Estimated by a model fitted to DFT

Compound & Theory & Remark & Work of separation [J/m²] \\
\hline
Al(110) [Fm3̄m] deposited on ScGe(001) [Cmcm] & ML-r²SCAN+rVV10 & - & 1.6 \\
YSi₂(101̄0) [P6/mmm] deposited on NbB₂(0001) [P6/mmm] & ML-r²SCAN+rVV10 & - & 4 \\
Pt₂Ge(112̄1) [P6̄2m] deposited on BaMoO₃(111) [Pm3̄m] & ML-r²SCAN+rVV10 & - & 3.1 \\
P213 CoSi(111) on P63/mmc Cd(10-10) & ML-r²SCAN+rVV10 & - & 2.4 \\
Pm-3m RuAl(111) on Im-3m Na(100) & ML-r²SCAN+rVV10 & - & 1.7 \\
Cr₅B₃(112) [I4/mcm] deposited on Bi₂Te₂Se(0001) [R3̄m] & ML-r²SCAN+rVV10 & this method failed a lab check: work of separation & 2.5 \\
Rh(100) [Fm3̄m] deposited on LiTaO₃(112̄0) [R3c] & ML-r²SCAN+rVV10 & this method failed a lab check: work of separation & 1.7 \\
Rb₂HgO₂(001) [I4/mmm] deposited on MoSe₂(0001) [P6₃/mmc] & ML-r²SCAN+rVV10 & - & 0.3 \\
Hf(101̄1) [P6₃/mmc] deposited on RuAl(100) [Pm3̄m] & ML-r²SCAN+rVV10 & - & 6.7 \\
Ia-3 Dy2O3(110) on P-4m2 Si3Ge(112) [diamond structure (110)] & ML-r²SCAN+rVV10 & - & 2 \\
Zr(101̄1) [P6₃/mmc] deposited on MoO₂(100) [P2₁/c] & ML-r²SCAN+rVV10 & - & 3.5 \\
Ba₂ZrS₄(001) [I4/mmm] deposited on InN(0001)B [P6₃mc] & ML-r²SCAN+rVV10 & - & 1.3 \\
CuGaSe₂(101) [I4̄2d] deposited on TlAsS₂(001) [P2₁/c] & ML-r²SCAN+rVV10 & - & 0.4 \\
K(110) [Im3̄m] deposited on Al(110) [Fm3̄m] & ML-r²SCAN+rVV10 & - & 0.8 \\
Hf₅Ge₃(101̄0) [P6₃/mcm] deposited on Pd₇Se₂(001) [P2₁/c] & ML-r²SCAN+rVV10 & - & 4.2 \\
Cu(111) [Fm3̄m] deposited on CaS(100) [Fm3̄m] & ML-r²SCAN+rVV10 & this method failed a lab check: work of separation & 0.9 \\